| compound | method | remark | result |
|---|---|---|---|
| Ge0.8125Si0.1875–Ge0.75Si0.25 heterointerface, coherently strained to (001)-oriented Si0.75Ge0.25 | ML-HSE06 + spin-orbit coupling | this method failed a lab check | valence band step from Si0.25Ge0.75 to Si0.1875Ge0.8125 0.07 eV |
| In0.9375Ga0.0625As0.9375Sb0.0625–In0.625Ga0.375As0.625Sb0.375 heterointerface, coherently strained to (001)-oriented InAs | ML-HSE06 + spin-orbit coupling | this method failed a lab check | valence band step from In0.625Ga0.375As0.625Sb0.375 to In0.9375Ga0.0625As0.9375Sb0.0625 -0.25 eV |
| In0.5625Al0.0625Ga0.375As–InP0.1875As0.8125 heterointerface, coherently strained to (001)-oriented AlAs0.375Sb0.625 | ML-HSE06 + spin-orbit coupling | this method failed a lab check | valence band step from InAs0.8125P0.1875 to In0.5625Al0.0625Ga0.375As 0.04 eV |
| AlP0.8125As0.1875–Al0.75In0.25As heterointerface, coherently strained to (001)-oriented In0.0625Al0.9375P | ML-HSE06 + spin-orbit coupling | this method failed a lab check | valence band step from In0.25Al0.75As to AlAs0.1875P0.8125 -0.80 eV |
| Ga0.4375In0.5625As–AlSb0.75As0.25 heterointerface, coherently strained to (001)-oriented InAs | ML-HSE06 + spin-orbit coupling | this method failed a lab check | valence band step from AlAs0.25Sb0.75 to In0.5625Ga0.4375As 0.06 eV |
| Zn0.75Mg0.25O–Zn0.875Mg0.125O heterointerface, coherently strained to (0001)-oriented Cd0.1875Zn0.8125O | ML-HSE06 + spin-orbit coupling | this method failed a lab check | valence band step from Mg0.125Zn0.875O to Mg0.25Zn0.75O -0.10 eV |
| In0.5Ga0.5As0.0625Sb0.9375–Al0.6875Ga0.3125As0.4375Sb0.5625 heterointerface, coherently strained to (110)-oriented InP | ML-HSE06 + spin-orbit coupling | this method failed a lab check | valence band step from Al0.6875Ga0.3125As0.4375Sb0.5625 to In0.5Ga0.5As0.0625Sb0.9375 0.89 eV |
| CdSe0.9375S0.0625–In0.75Al0.25As0.5Sb0.5 heterointerface, coherently strained to (110)-oriented GaSb | ML-HSE06 + spin-orbit coupling | this method failed a lab check | valence band step from In0.75Al0.25As0.5Sb0.5 to CdS0.0625Se0.9375 -1.23 eV |
| Zn0.5625Mg0.4375S0.5Se0.5/In0.5Al0.3125Ga0.1875P on Al0.625Ga0.375As(001) | ML-HSE06 + spin-orbit coupling | this method failed a lab check | valence band step from In0.5Al0.3125Ga0.1875P to Zn0.5625Mg0.4375S0.5Se0.5 -0.94 eV |
| InP–InSb0.375P0.625 heterointerface, coherently strained to (001)-oriented GaSb | ML-HSE06 + spin-orbit coupling | this method failed a lab check | valence band step from InP0.625Sb0.375 to InP -0.44 eV |
| AlP0.75As0.25–In0.4375Al0.5Ga0.0625As0.6875P0.3125 heterointerface, coherently strained to (001)-oriented In0.375Al0.625As | ML-HSE06 + spin-orbit coupling | this method failed a lab check | valence band step from In0.4375Al0.5Ga0.0625As0.6875P0.3125 to AlAs0.25P0.75 -0.22 eV |
| In0.6875Ga0.3125As0.8125Sb0.1875–Al0.8125Ga0.1875As0.125Sb0.875 heterointerface, coherently strained to (001)-oriented GaSb | ML-HSE06 + spin-orbit coupling | this method failed a lab check | valence band step from Al0.8125Ga0.1875As0.125Sb0.875 to In0.6875Ga0.3125As0.8125Sb0.1875 0.02 eV |
| Ga0.4375Al0.5625As–Cd0.4375Mg0.5625S0.8125Se0.1875 heterointerface, coherently strained to (001)-oriented In0.125Ga0.875As | ML-HSE06 + spin-orbit coupling | this method failed a lab check | valence band step from Cd0.4375Mg0.5625S0.8125Se0.1875 to Al0.5625Ga0.4375As 1.59 eV |
| GaAs–Ga0.9375In0.0625P heterointerface, coherently strained to (110)-oriented Ge | ML-HSE06 + spin-orbit coupling | this method failed a lab check | valence band step from In0.0625Ga0.9375P to GaAs 0.34 eV |
| Ga0.25Al0.75P–Al0.5625Ga0.4375As0.5625P0.4375 heterointerface, coherently strained to (110)-oriented GaAs | ML-HSE06 + spin-orbit coupling | this method failed a lab check | valence band step from Al0.5625Ga0.4375As0.5625P0.4375 to Al0.75Ga0.25P -0.31 eV |
| Ga0.375Al0.625Sb–In0.375Al0.625As0.75P0.25 heterointerface, coherently strained to (001)-oriented CdSe | ML-HSE06 + spin-orbit coupling | this method failed a lab check | valence band step from In0.375Al0.625As0.75P0.25 to Al0.625Ga0.375Sb 0.59 eV |